ML estimates:

formula  symmetry  functional  estimated band gap [eV]
NbTl7In2O19  I-4, #82  ML-DFT-r2SCAN  0.06
AcYCo2B2N2  P4mm, #99  ML-DFT-r2SCAN  0.00
Y3Ti4Cr2N9  Cm, #8  ML-DFT-PBEsol  0.00
Y8NTe4Se3  Pm, #6  ML-r²SCAN+rVV10  0.00